Machine-learning estimates (not simulated directly).

Compound & Theory & Remark & Electron tunneling barrier [eV] \\
\hline
interface between Ti0.9Al0.1O1.95 and 1L-MoSe2 & ML-r²SCAN with hybrid band edges & a learned potential made the glass; this method failed a lab check & 0.05 \\
interface between Zr0.2Ti0.8O2 and GaN & ML-r²SCAN with hybrid band edges & a learned potential made the glass; this method failed a lab check & 0.67 \\
interface between In0.6Ti0.4O1.03N0.44 and 4H-SiC & ML-r²SCAN with hybrid band edges & a learned potential made the glass; this method failed a lab check & -1.48 \\
interface between B0.6Ti0.4O1.46N0.16 and 4H-SiC & ML-r²SCAN with hybrid band edges & a learned potential made the glass; this method failed a lab check & 0.41 \\